FeGa2O4 spinel by ML-r2SCAN+U → vibrational contribution to the free energy at 600 K -36 meV per atom
SrMgRu2Ga2 (P-3m1, #164) by ML-r2SCAN → square root of the mean-square Fermi velocity 4.41 ×10⁵ m/s
Rb12Ga5Ge7H41 (Pm) by ML-r2SCAN → net magnetization 0.000 μB per atom
ordered CaScAs0.5P4.5 (I-42d, #122) by ML-r2SCAN+rVV10 → elastic stiffness constant C11 117 GPa
BaSn2S4 (Pnma, #62) by ML-r2SCAN+rVV10 shifted to the HSE06 gap → direct contribution to the absorption coefficient at 589 nm 0.0 per μm
BaIn2As2 (R-3m) by ML-r2SCAN+rVV10 → intensity reflection coefficient at 650 nm 39.8 %
Cs2NaGaCl6 (Fm-3m) by ML-r2SCAN+rVV10 shifted to the HSE06 gap → n(0) 1.73
Ca2Cu3ZnSn4 (P-4m2, #115) by ML-r2SCAN → spectral position of the reflectivity minimum 590 nm
In3Zr2Sn3 (Immm) by ML-r2SCAN → minimum unscreened ħω_p over polarizations 3.89 eV
Y2Rh3CuSi4 (Pmmn, #59) by ML-r2SCAN → ε2 at 5 eV excluding the intraband (Drude) term 7.80
TaW4B6 (Cmmm) by ML-r2SCAN → fraction of daylight transmitted by a 10-nm-thick film 21.4 %
FrGdMo2O8 (P2/c), at 300 K by ML-r2SCAN+U → median lifetime of heat-carrying phonons 2.13 ps
W(110)/HfC(001) interface by ML-r2SCAN+rVV10 → interfacial spacing d 1.79 Å
Al6Cr7Ni8Mo7Ru7 (Cm, #8) by ML-r2SCAN → resistivity × MFP along the best axis 20.2 ×10⁻¹⁶ Ω m²
Cu4Co2O5 (Pc) by ML-r2SCAN+U → elastic stiffness constant C11 137 GPa
Ag2ScGaTe4 (I-4, #82) by ML-HSE06 → high-frequency polarizability α∞ 42.7 Å³ per formula unit